Surrogate-model predictions

{"compound": "Na₂Te(111) [Fm3̄m]/Se(101̄0) [P3₁21] stack", "method": "ML-estimated r2SCAN+rVV10", "work of separation W_sep [J/m2]": 0.4}
{"compound": "Fm-3m Au(111) on I4/mcm Ta5Ge3(101)", "method": "ML-estimated r2SCAN+rVV10", "work of separation W_sep [J/m2]": 3.1}
{"compound": "P-6m2 MoC(10-10) on P4/mmm NbIr(100)", "method": "ML-estimated r2SCAN+rVV10", "work of separation W_sep [J/m2]": 5.5}
{"compound": "P-3m1 Ni2In3(10-10) on I-42d ZnGeAs2(110)", "method": "ML-estimated r2SCAN+rVV10", "remark": "this method failed a lab check: work of separation", "work of separation W_sep [J/m2]": 1.6}
{"compound": "Ca(110) [Fm3̄m]/MoSe₂(0001) [P6₃/mmc] stack", "method": "ML-estimated r2SCAN+rVV10", "remark": "this method failed a lab check: work of separation", "work of separation W_sep [J/m2]": 1}
{"compound": "Cu₆Sn₅(100) [C2/c]/Co₂Si(001) [Pnma] stack", "method": "ML-estimated r2SCAN+rVV10", "work of separation W_sep [J/m2]": 2.8}
{"compound": "CoSi₂(111) [Fm3̄m]/NaF(100) [Fm3̄m] stack", "method": "ML-estimated r2SCAN+rVV10", "remark": "this method failed a lab check: work of separation", "work of separation W_sep [J/m2]": 0.5}
{"compound": "Pd₂B(110) [Pnnm]/Ta₂C(0001) [P3̄m1] stack", "method": "ML-estimated r2SCAN+rVV10", "work of separation W_sep [J/m2]": 4}
{"compound": "Ti₆O(101̄0) [P3̄1c]/Mo(110) [Im3̄m] stack", "method": "ML-estimated r2SCAN+rVV10", "work of separation W_sep [J/m2]": 4.4}
{"compound": "P4/mmm MnGa(001) on Pa-3 PdAs2(110)", "method": "ML-estimated r2SCAN+rVV10", "work of separation W_sep [J/m2]": 2.8}
{"compound": "Ni₃Sn₄(100) [C2/m]/SrTiN₂(001) [P4/nmm] stack", "method": "ML-estimated r2SCAN+rVV10", "remark": "this method failed a lab check: work of separation", "work of separation W_sep [J/m2]": 1.9}
{"compound": "Ag(110) [Fm3̄m]/YPtSb(110) [F4̄3m] stack", "method": "ML-estimated r2SCAN+rVV10", "remark": "this method failed a lab check: work of separation", "work of separation W_sep [J/m2]": 1.7}